| Crystal | Space group | Theory | Average interband ε₂ between 800 and 2500 nm |
|---|---|---|---|
| Ga₄FeIr | #123 | ML-r2SCAN | 24 |
| Sn₄Pd₂Bi₅ | #10 | ML-r2SCAN | 73 |
| Ba₃Sr₄La₈Se₆N₆ | #107 | ML-r2SCAN+rVV10 | 11 |
| Y8SnAs4S3 | R-3m | ML-r2SCAN | 7 |
| Ag₃Ir | #221 | ML-r2SCAN | 42 |
| Ca₃Zn₄Sc₄ | #71 | ML-r2SCAN | 36 |
| Mn₃Sb | #225 | ML-r2SCAN | 24 |
| CaRh₄As₃ | #123 | ML-r2SCAN | 28 |
| FeCoNi2B2 | P-42m | ML-r2SCAN | 40 |
| Y₁₃Cu₁₀Ge₂IrRh₃ | #187 | ML-r2SCAN | 41 |
| MgPtGa₂ | #17 | ML-r2SCAN | 45 |
| Zr2Rh4PdSn3 | Cm | ML-r2SCAN | 26 |
| CaPd₄Ge₂ | #65 | ML-r2SCAN | 34 |
| Ti₃PtAuC₂ | #10 | ML-r2SCAN | 39 |
| SrCaPtZn | #38 | ML-r2SCAN | 27 |
| Yb₃Pt₄ | #2 | ML-r2SCAN | 38 |
| ordered PdIn₀.₅Ga₀.₅ | #139 | ML-r2SCAN | 16 |
| Y3Ir2PtMg2Sb | Amm2 | ML-r2SCAN | 36 |
| Li3Y4SnIrRh2 | Amm2 | ML-r2SCAN | 36 |
| α-CaGe₂ | - | ML-r2SCAN | 2 |
| ScTa₃Nb₃VZn₁₆ | #156 | ML-r2SCAN | 45 |
| Ta₂Zr₉Sn | #123 | ML-r2SCAN | 54 |
| CaPtZn₅ | #123 | ML-r2SCAN | 40 |
| AlV₂S₄ | #99 | ML-r2SCAN+U | 3 |
| Mg₃Ga₃Fe₄CoRh₃ | #155 | ML-r2SCAN | 36 |
| RaBe₁₃Sb₁₅Ir₃Ru₁₂ | #65 | ML-r2SCAN | 15 |
| TiAg2Mg | Fm-3m | ML-r2SCAN | 33 |
| Pt4Nb3Mg | P-62m | ML-r2SCAN | 47 |
| Ca₃Pd₃Mn₈ | #71 | ML-r2SCAN | 36 |
| CaTaGa2Fe4Ni | P3m1 | ML-r2SCAN | 35 |
| InNb₅ | #65 | ML-r2SCAN | 53 |
| Y₂AlRh₄Zr₃ | #115 | ML-r2SCAN | 36 |